Calculated results with some random noise added

[approximate HSE06] beta-Si3N4 (space group P63/m), one Ge atom in place of a host Si atom adjacent to the Mg-on-Si substitution: 0/-1 thermodynamic level below the CBM = 4.91 eV
[approximate HSE06] litharge-type SnO, Ga on Sn's site next to K on Sn's site: depth of the 0/-2 level below the CBM = 0.19 eV
[approximate HSE06] α-quartz SiO2, interstitial Li beside substitutional Mg on the Si sublattice: transition level below conduction band (0/-1) = 5.74 eV
[approximate HSE06] 4H-SiC (space group P63mc), substitutional As on the Si sublattice paired with Cl in place of one C atom: charge transition level (+1/0) below the conduction band minimum = 0.63 eV